Surrogate-model predictions

ML-estimated HSE06 run on m-HfO2, K_Hf-La_Hf complex finished: charge-conserving binding energy for K_Hf(-3) + La_Hf(-1) → K_Hf–La_Hf(-4) = -0.3 eV
ML-r2SCAN run on SiC in P63mc, Ti(C) diffusing via V(C) with charge +2, 4H finished: migration enthalpy = 5.32 eV
estimated HSE06 run on wurtzite GaN in P63mc, complex of interstitial Cr and Nb occupying one Ga site at nearest-neighbour separation finished: stabilization energy of the pair in Nb_Ga(+2) + Cr_i(+2) → Nb_Ga–Cr_i(+4) = -1.51 eV
surrogate HSE06 run on θ-Al2O3, first-neighbour pair formed by a single Fe interstitial and Fe at an interstitial site (remark: shallow levels aren't counted) finished: charge transition level (+1/0) below the conduction band minimum = 2.12 eV
ML-estimated HSE06 run on HfZrO4 in Pc, Al on Zr's site next to Zn on Zr's site, an ordered alloy finished: binding energy of the +1 complex = 1.17 eV
estimated HSE06 run on α-quartz SiO2, Cd_Si-Zr_Si pair (remark: shallow levels aren't counted) finished: -1/-2 level, VBM-referenced = 3.2 eV
estimated HSE06 run on m-ZrO2, Ti occupying one Zr site immediately neighbouring one Cr atom in an interstitial position (remark: shallow levels aren't counted) finished: ε(+4/+3) − E_V = 0.22 eV
ML-estimated HSE06 run on rutile GeO2, P-on-O substitution immediately neighbouring the Cu interstitial finished: binding energy (positive if they attract) (P_O(-1) + Cu_i(+1) → P_O–Cu_i(0)) = 1.19 eV
ML-HSE06 run on diamond cubic Si in Fd-3m, Cl_Si substitutional defect as a nearest neighbour of an extra O atom between lattice sites finished: binding energy of the neutral pair = 0.81 eV
estimated HSE06 run on ZB GaAs, Ca on Ga's site next to Ti on Ga's site finished: binding energy (Fermi level at the conduction band's bottom) = 0.06 eV
ML-predicted HSE06 run on h-BN in P63/mmc, 1NN complex of an extra Be atom between lattice sites with one Nb atom in place of a host B atom (remark: shallow levels aren't counted) finished: +3/+2 level relative to the VBM = 0.72 eV
ML-HSE06 run on rhombohedral perovskite LaAlO3, nearest-neighbor pair of lutetium replacing an aluminum atom and substitutional iron on the aluminum sublattice finished: pair binding energy (Fe_Al(+1) + Lu_Al(0) → Fe_Al–Lu_Al(+1)) = 0.18 eV
surrogate HSE06 run on cubic diamond (C), Pd on the C sublattice and one Sb atom in place of a host C atom side by side (remark: shallow levels aren't counted) finished: position of the 0/-1 level above the VBM = 3.13 eV
estimated HSE06 run on cubic CdTe, one W atom in place of a host Cd atom next to a single Na atom replacing Cd finished: binding energy (attraction positive) for Na_Cd(-1) + W_Cd(+1) → Na_Cd–W_Cd(0) = 0.35 eV
ML-HSE06 run on bixbyite In2O3 in Ia-3, complex of Hf in place of one In atom and interstitial Cr finished: complex binding energy, Hf_In(+1) + Cr_i(0) → Hf_In–Cr_i(+1) = 0.11 eV
surrogate HSE06 run on MgO in Fm-3m, nearest-neighbour pair of Hf substituting for Mg and Lu occupying one Mg site finished: binding energy with pair and constituents neutral = 0.78 eV